Hf2TiSe6 (space group C2/m), Re on Se's site, in the growth that favours it most; ML-r²SCAN+rVV10 with HSE06 band edges (remark: further charges may be stable); formation energy with the Fermi level at midgap 2.60 eV
ZnInAsSe (space group Pmn21), interstitial As, in the growth that favours it most; ML-r²SCAN+rVV10 with HSE06 band edges (remark: further charges may be stable); formation energy with the Fermi level at midgap 2.52 eV
monoclinic As$_{14}$Ba$_3$ (space group No. 14), selenium replacing arsenic, under the most favorable growth conditions for the defect; ML-r²SCAN+rVV10 with HSE06 band edges (remark: further charges may be stable); formation energy with the Fermi level at midgap 1.47 eV
triclinic Ge$_2$Li$_3$S$_8$Y$_7$ (space group No. 2), silicon replacing sulfur, under the most favorable growth conditions for the defect; ML-r²SCAN with HSE06 band edges (remark: further charges may be stable); formation energy with the Fermi level at midgap 1.98 eV